| formula | symmetry | system | method | remark | result |
|---|---|---|---|---|---|
| TaB2(10-12) deposited on Cu3PSe4(110) | - | - | ML-r²SCAN+rVV10 with HSE06 band edges | this method failed a lab check | electron barrier 0.61 eV |
| La0.76Si0.18Ti0.06O1.62 glass | - | - | ML-DFT (r2SCAN) | a learned potential made the glass | formation energy -3.47 eV/atom |
| PbHfO3/BaZrO3 heterojunction on KTaO3(001) | - | - | an ML model of a dielectric-dependent hybrid+SOC | this method failed a lab check | electron barrier from the first layer into the second 1.18 eV |
| Sb2RuGe3 | No. 65 | - | ML-DFT (r2SCAN) | - | plasma frequency 3.09 eV |
| NiO2 | No. 164 | nitrogen at the oxygen position | an ML model of the study of a defect (r²SCAN+rVV10, against HSE06's band edges) | further charges may be stable | defect's formation energy in mid-gap, under the growth that favours it 4.58 eV |
| YZr2Te | No. 63 | - | ML-DFT (r2SCAN) | - | shear modulus 41.3 GPa |
| Cs2LiFeF6 | No. 225 | (111) surface plane | ML-DFT (r2SCAN) | - | ionization potential 5.54 eV |
| K3Mn2F7 | I4/mmm | - | ML-r²SCAN+U | - | energy of formation -3.03 eV per atom |